an Y0.5La0.5ScO3/potassium tantalate heterostructure grown on LaScO3(001) was studied in an ML model of a dielectric-dependent hybrid + SOC (remark: this method failed a lab check), where its hole barrier from La0.5Y0.5ScO3 into KTaO3 equals -0.09 eV.
Within an ML model of a dielectric-dependent hybrid + SOC, a β-AlGa0.75In0.25O3/β-AlGaO3 heterostructure grown on β-Ga2O3(001) (remark: this method failed a lab check) is found to have a hole barrier from β-AlIn0.25Ga0.75O3 into β-AlGaO3 of -0.03 eV.
AgTaO3/Sr0.5Pb0.5HfO3 on Sr0.5Pb0.5HfO3(001) was studied in an ML model of a dielectric-dependent hybrid + SOC (remark: this method failed a lab check), where its hole barrier from AgTaO3 into Sr0.5Pb0.5HfO3 equals -0.21 eV.
Within an ML model of a dielectric-dependent hybrid + SOC, a β-AlGa0.75In0.25O3/β-In0.5Al1.5O3 heterostructure grown on β-In0.5Ga1.5O3(010) (remark: this method failed a lab check) is found to have a hole barrier from β-AlIn0.25Ga0.75O3 into β-Al1.5In0.5O3 of 0.18 eV.
a Pb0.5Ba0.5SnO3/KSb0.5Nb0.5O3 heterostructure grown on PbZr0.5Sn0.5O3(001) was studied in an ML model of a dielectric-dependent hybrid + SOC (remark: this method failed a lab check), where its hole barrier from Ba0.5Pb0.5SnO3 into KNb0.5Sb0.5O3 equals 0.19 eV.
Within an ML model of a dielectric-dependent hybrid + SOC, a KNb0.75Ta0.25O3/Ag0.5K0.5TaO3 heterostructure grown on CaZrO3(001) (remark: this method failed a lab check) is found to have a hole barrier from KTa0.25Nb0.75O3 into K0.5Ag0.5TaO3 of -0.09 eV.
β-In0.25Ga1.75O3/β-Al1.5Ga0.5O3 on β-Ga2O3(001) was studied in an ML model of a dielectric-dependent hybrid + SOC (remark: this method failed a lab check), where its hole barrier from β-In0.25Ga1.75O3 into β-Al1.5Ga0.5O3 equals 0.28 eV.
a sodium tantalate/potassium niobate heterostructure grown on Ba0.5Sr0.5TiO3(001) was studied in an ML model of a dielectric-dependent hybrid + SOC (remark: this method failed a lab check), where its hole barrier from NaTaO3 into KNbO3 equals -0.23 eV.
Within an ML model of a dielectric-dependent hybrid + SOC, a β-Al1.25In0.25Ga0.5O3/β-In0.5Al1.5O3 heterostructure grown on β-Al0.5In0.25Ga1.25O3(−201) (remark: this method failed a lab check) is found to have a hole barrier from β-Al1.25In0.25Ga0.5O3 into β-Al1.5In0.5O3 of -0.06 eV.
Within an ML model of a dielectric-dependent hybrid + SOC, a β-Al0.5In0.25Ga1.25O3/β-Ga1.5Al0.5O3 heterostructure grown on β-Al0.25Ga1.75O3(−201) (remark: this method failed a lab check) is found to have a hole barrier from β-Al0.5In0.25Ga1.25O3 into β-Al0.5Ga1.5O3 of 0.19 eV.
KTaO3/Ca0.5Pb0.5ZrO3 on PrScO3(001) was studied in an ML model of a dielectric-dependent hybrid + SOC (remark: this method failed a lab check), where its hole barrier from KTaO3 into Ca0.5Pb0.5ZrO3 equals -1.07 eV.
Within an ML model of a dielectric-dependent hybrid + SOC, KTa0.5Nb0.5O3/PbHf0.5Ti0.5O3 on K0.5Na0.5Nb0.5Sb0.5O3(001) (remark: this method failed a lab check) is found to have a hole barrier from KTa0.5Nb0.5O3 into PbHf0.5Ti0.5O3 of -1.08 eV.
Within an ML model of a dielectric-dependent hybrid + SOC, a β-In0.5Al0.5GaO3/β-Al1.25In0.5Ga0.25O3 heterostructure grown on β-Ga2O3(010) (remark: this method failed a lab check) is found to have a hole barrier from β-Al0.5In0.5GaO3 into β-Al1.25In0.5Ga0.25O3 of 0.35 eV.
β-Al0.75Ga1.25O3/β-Al1.25Ga0.75O3 on β-Al1.25In0.5Ga0.25O3(001) was studied in an ML model of a dielectric-dependent hybrid + SOC (remark: this method failed a lab check), where its hole barrier from β-Al0.75Ga1.25O3 into β-Al1.25Ga0.75O3 equals 0.15 eV.
PbHfO3/SrHfO3 on LaScO3(001) was studied in an ML model of a dielectric-dependent hybrid + SOC (remark: this method failed a lab check), where its hole barrier from PbHfO3 into SrHfO3 equals 1.28 eV.
Within an ML model of a dielectric-dependent hybrid + SOC, a Pb0.5Sr0.5SnO3/SrSn0.5Zr0.5O3 heterostructure grown on SrTiO3(001) (remark: this method failed a lab check) is found to have a hole barrier from Sr0.5Pb0.5SnO3 into SrZr0.5Sn0.5O3 of 1.26 eV.